Estimated by a model fitted to DFT

Task: estimate the ML-r2SCAN+rVV10 result for TiAlN<sub>2</sub>(001) [rock salt (100)] on SrAgP(10-12) (remark: this method failed a lab check: work of separation).
Answer: interfacial work of separation 1.4 J/m^2

Task: estimate the ML-r2SCAN+rVV10 result for CoSi<sub>2</sub>(110) on LiO(11-20) (remark: this method failed a lab check: work of separation).
Answer: interfacial work of separation 4 J/m^2

Q: What does ML-r2SCAN+rVV10 give for Ir(111) on Sc<sub>3</sub>InN(111)?
A: The interfacial work of separation is 5.1 J/m^2.

Task: estimate the ML-r2SCAN+rVV10 result for R-3m RbLuO2(0001) on Pnma Ca3SiO(110).
Answer: interfacial work of separation 0.2 J/m^2